Estimates for ideal, clean interfaces

compound, method, interface separation energy [J/m²]
CdZnTe2(001) [P-4m2] [zincblende (100)] on top of magnesium hydride (110) [P4_2/mnm], ML-predicted r2SCAN+rVV10, 0.6